Learned estimates of DFT results for materials that may not exist.

a-Al2O3-SiO2-HfO2-La2O3 (molar ratio 54.4:27.2:12.8:5.6); ML-r²SCAN+rVV10 (remark: a learned potential made the glass); energy of formation -3.26 eV/atom
amorphous Hf72Y20Al8 oxide; ML-r²SCAN+rVV10 (remark: a learned potential made the glass); energy of formation -3.73 eV/atom
amorphous Co55B34Si11; ML-r2SCAN meta-GGA (remark: a learned potential made the glass); energy of formation -0.09 eV/atom
amorphous Nb59Ga35As6 alloy; ML-r²SCAN+rVV10 (remark: a learned potential made the glass); energy of formation -0.24 eV/atom